Crystal, Symmetry, System, Functional, Result
SrSc4Si3O13, P63, -, ML-DFT-r2SCAN, direction-averaged phonon thermal conductivity of the isotopically pure crystal at room temperature from the Boltzmann transport equation with r2SCAN 2.93 W m⁻¹ K⁻¹
HgCdAsI, Pmma, at 300 K, ML-r²SCAN+rVV10, phonon thermal conductivity of the isotopically pure crystal 0.49 W m⁻¹ K⁻¹
tetragonal NaLi₂AcMnTe₄, I4̄2m, temp. 300 K, ML-r²SCAN+rVV10, phonon thermal conductivity of the isotopically pure crystal 1.52 W m⁻¹ K⁻¹
orthorhombic ZrSn₃O₈, Pmmm, temperature: 300, ML-DFT-r2SCAN, direction-averaged phonon thermal conductivity of the isotopically pure crystal at room temperature from the Boltzmann transport equation with r2SCAN 34 W m⁻¹ K⁻¹